Approximate values from a learned model (not simulated directly).

ML-r2SCAN run on Ti2FeIn in No. 123 finished: lowest plasma frequency = 2.19 eV
ML-r2SCAN run on LiCa2Si2 in No. 12 finished: lowest plasma frequency = 1.42 eV
ML-r2SCAN run on Y3NiMnAuAl3 in No. 174 finished: lowest plasma frequency = 2.14 eV
ML-r2SCAN run on CuGe2Sb2 in No. 166 finished: lowest plasma frequency = 5.08 eV
ML-r2SCAN+rVV10 run on BaRuBi3 in Pmn21 finished: lowest plasma frequency = 2.21 eV
ML-r2SCAN run on HoRu2P2 in No. 139 finished: lowest plasma frequency = 3.78 eV
ML-r2SCAN run on Hf6MgZr3CuAu in No. 157 finished: lowest plasma frequency = 2.05 eV
ML-r2SCAN run on Y2RuF2 in I4/mmm finished: lowest plasma frequency = 0.60 eV
ML-r2SCAN run on TiSi2Sb2Ru in No. 22 finished: lowest plasma frequency = 1.54 eV
ML-r2SCAN run on RhNiSb4 in No. 14 finished: lowest plasma frequency = 2.96 eV
ML-r2SCAN run on Ta3Ag6Pd6Au2 in No. 13 finished: lowest plasma frequency = 2.26 eV
ML-r2SCAN run on HfCr3Pt12 in No. 123 finished: lowest plasma frequency = 3.28 eV